Machine-learning estimates, not calculations

| formula | theory | remark | result |
|---|---|---|---|
| Pm-3m ZrRu(111) on Fd-3m C(111) | ML-r2SCAN+rVV10 | this method failed a lab check: work of separation | interface separation energy 5.49 J m-2 |
| TbHg(110)/Rb2ZnCl4(010) interface | ML-r2SCAN+rVV10 | this method failed a lab check: work of separation | interface separation energy 0.69 J m-2 |
| YGe(001)/YSi(111) interface | ML-r2SCAN+rVV10 | - | interface separation energy 1.75 J m-2 |
| Na(110) on WB(112) (α-MoB structure) | ML-r2SCAN+rVV10 | this method has passed no lab check, and failed one on pairs that react | work of interfacial separation per unit area 1.48 J m-2 |
| P63/mmc Hf3Al3C5(0001) on P63/mmc Li3As(0001) | ML-r2SCAN+rVV10 | this method failed a lab check: work of separation | interface separation energy 1.09 J m-2 |
| KInTe2(110)/CuBS2(110) interface | ML-r2SCAN+rVV10 | - | interface separation energy 0.35 J m-2 |
| P63/mmc Hf(0001) on P6422 TaSi2(0001) | ML-r2SCAN+rVV10 | - | interface separation energy 4.58 J m-2 |
| Fd-3m SrPd2(100) on Pnma Ni2Ge(001) | ML-r2SCAN+rVV10 | - | interface separation energy 2.67 J m-2 |
| ScB2(0001)/NdAlO3(0001) interface | ML-r2SCAN+rVV10 | this method failed a lab check: work of separation | interface separation energy 2.3 J m-2 |
| P63/mmc BN(0001) on P2/c ScNbO4(110) | ML-r2SCAN+rVV10 | - | interface separation energy 0.31 J m-2 |
| MoC(10-10)/LiCoO2(0001) interface | ML-r2SCAN+rVV10 | this method failed a lab check: work of separation | interface separation energy 1.08 J m-2 |
| Au(111) on a ZrO2(−111) (baddeleyite type) substrate | ML-r2SCAN+rVV10 | this method failed a lab check: a work of adhesion's change between two substrates | work of interfacial separation per unit area 0.77 J m-2 |